Estimates, from a fitted model

# ML-estimated lattice constant c [angstroms]; ML-estimated heat conductivity [W/(m K)]
MgFe10Cu2 (I4/mmm) = 6.47, 33.2
LaInTe (P-62m, hexagonal) = 7.29, 8.9
Hf4N5 (I4/m, tetragonal) = 7.26, 5.6
BaTb2PdS5 (P4/mbm, tetragonal) = 8.37, 1.30
HoMn6As6 (P6/mmm, hexagonal) = 6.98, 3.77
BOF (R-3m, rhombohedral) = 11.60, 8.9
SmPd3P0.8Si0.2 (P4mm, tetragonal) = 5.71, 9.7
K2Pd(ICl2)2 (I4/mmm, tetragonal) = 9.23, 0.83
Mo0.8Ta0.2Pd2 (I4/mmm, tetragonal) = 8.47, 31.1
Na2MgSi (P6_3/mmc, hexagonal) = 10.46, 2.44
Ba0.71Ca1.29C2O6 (R-3m, rhombohedral) = 15.10, 1.58
Mn2C (P6_3/mmc, hexagonal) = 4.865, 14.5
NiGeCo (P6_3/mmc, hexagonal) = 4.813, 15.1
Gd0.6Pr0.4C2 (I4/mmm, tetragonal) = 8.00, 18.7
CoH (P6_3mc, hexagonal) = 3.473, 37.2
As0.03Sb0.97 (R-3m) = 15.10, 15.3
Er2B3Co7 (P6/mmm, hexagonal) = 8.39, 12.5
AgPbClO (P4/nmm, tetragonal) = 11.76, 1.00
In0.4Sn0.6Au5 (R32, rhombohedral) = 12.17, 38.0
Cs3Ta2Br9 (P6_3/mmc, hexagonal) = 12.90, 0.56
ordered In0.5Al0.5Te (I4/mcm, tetragonal) = 6.52, 0.87
CeBi2Pd2 (I4/mmm) = 11.48, 9.8
BaSi2Ag2 (I4/mmm) = 10.42, 37.6
YSi3Ru (I4mm, tetragonal) = 10.65, 20.7